argyrodite (Ag8GeS6), (0 1 0) slab, from the bulk band edges by ML-hybrid DFT (HSE06) -> valence band maximum below the vacuum level 6.39 eV
ZnNi4O5 (C2/m), (11-3) surface, from the bulk band edges by ML-hybrid DFT (HSE06) -> valence band maximum below the vacuum level 5.75 eV
CsIn2AsSe2 (P-4m2), (001) surface, from the bulk band edges by ML-hybrid DFT (HSE06) -> valence band maximum below the vacuum level 2.53 eV
TlTi2(PO4)3(11-20) surface (R-3c), from the bulk band edges by ML-hybrid DFT (HSE06) -> valence band maximum below the vacuum level 9.77 eV